Output of a DFT surrogate for real and hypothetical materials (not first-principles results):

- amorphous Ge29Ga19S52: ML-r²SCAN+D3 (remark: a learned potential made the glass) formation energy -0.37 eV/atom
- V3O4 (C2/m, no. 12), v_V⁰, V-rich growth conditions: ML-r2SCAN meta-GGA formation energy 2.13 eV
- ordered Mg3As1.5P0.5 (P4_2/nmc, no. 137), (P_Mg + Mg_P) defect complex, charge: 0: ML-r2SCAN meta-GGA energy to exchange two nearby atoms 4.21 eV
- MnCo2Si3 (Cmmm): ML-r2SCAN meta-GGA bulk modulus 233 GPa
- W3Fe on a ZrO2 substrate: ML-r2SCAN meta-GGA (remark: a learned potential made the glass) unrelaxed work of separation 3.20 J/m²
- KErP4O12 (P2_1, no. 4), (10-2) facet, from the bulk band edges: ML-r2SCAN meta-GGA (remark: 4f levels left out) ionization potential 8.21 eV
- Cr2TiN2H (P-3m1, no. 164): ML-DFT (PBEsol) shear modulus 174 GPa
- Ti7Sb (Fm-3m, no. 225): ML-r2SCAN meta-GGA bulk modulus 113 GPa
- MgNbRhIr (F-43m, no. 216): ML-r2SCAN meta-GGA plasma frequency 3.92 eV
- a-Ge–Te–Se (20 at.% Ge, 72 at.% Te and 8 at.% Se): ML-r²SCAN+rVV10 (remark: a learned potential made the glass) density 5.34 g/cm³
- β-Al0.75Ga1.25O3/β-AlIn0.5Ga0.5O3 on β-Al0.25Ga1.75O3(010): an ML model of a dielectric-dependent hybrid with spin–orbit coupling (remark: this method failed a lab check) electron barrier from the first layer into the second -0.79 eV
- amorphous Zr85Ge7Si8 oxide: ML-r²SCAN+rVV10 (remark: a learned potential made the glass) density 5.20 g/cm³
- MgSe/GaAs0.5625Sb0.4375 heterojunction (substrate: InP(001)): ML-HSE06 with spin–orbit coupling (remark: this method failed a lab check) hole barrier from the first layer into the second -2.17 eV
- Co–Ta–B metallic glass (66 at.% Co, 17 at.% Ta and 17 at.% B): ML-r2SCAN meta-GGA (remark: a learned potential made the glass; the modulus is about 15% above a fully relaxed glass's) Young's modulus 188 GPa
- SrCrIrO6 (P4_2nm, no. 102): ML-r²SCAN+U plasma frequency 0.65 eV
- Ti9GeS16 (C2/m, no. 12), (001) facet: ML-RPBE adsorption energy of H by RPBE 0.02 eV
- amorphous hafnium zinc oxide (Zn/(Hf+Zn) = 0.12): ML-r²SCAN+rVV10 (remark: a learned potential made the glass) formation energy -3.55 eV/atom
- RbMnF3 (Pm-3m, no. 221), (310) facet, from the bulk band edges: ML-HSE06 hybrid DFT ionization potential 5.95 eV
- Cs3InRh2O6 (C2/m, no. 12): ML-r2SCAN meta-GGA hole mass 6.3 m_e
- CuZn (110) bonded to orthorhombic perovskite-structured CaTiO3 (001): ML-r²SCAN+rVV10 (remark: this method failed a lab check) work of separation 0.86 J/m²
- Sc2TiO5 (Cmc2_1, no. 36), Mn_Sc: an ML model of the study of a defect (r²SCAN, against HSE06's band edges) (remark: further charges may be stable) defect's formation energy in mid-gap, under the growth that favours it 0.25 eV
- CsLu(SeO3)2 (P6_3/mcm, no. 193): ML-r2SCAN meta-GGA estimated band gap 4.77 eV
- Sr4CdCuP4O16 (P21/c): ML-r2SCAN meta-GGA electron effective mass 29 m_e
- orthorhombic perovskite GdGaO3, (121) facet: ML-r2SCAN meta-GGA adsorption energy of H by r2SCAN 0.12 eV